Surrogate-model predictions

compound	symmetry	case	theory	migration barrier [eV]
θ-alumina	-	diffusion of interstitial Co, q = +1	ML-HSE06	0.26
diamond-cubic silicon	-	diffusion of the Na_Si-V_Si complex, q = +1	estimated r2SCAN	2.34
WS2	P63/mmc	Ta migration by the interstitial mechanism, bulk 2H, charge +5	ML-r2SCAN	1.44
3C-silicon carbide	-	diffusion of the In_Si-V_Si complex, q = +3	ML-predicted r2SCAN	6.01
rhombohedral yttrium oxyfluoride	-	diffusion of interstitial Ar, q = 0	ML-predicted HSE06	1.43
C	Fd-3m	Mg migration by the vacancy mechanism, diamond-cubic, on C's site, paired with a vacancy of C, charge -3	ML-predicted HSE06	7.11
rock-salt tantalum carbide	-	diffusion of the Re_Ta-V_Ta complex	surrogate r2SCAN	4.73
tetragonal tin monoxide	-	diffusion of interstitial Fe, q = +3	ML-estimated r2SCAN	0.76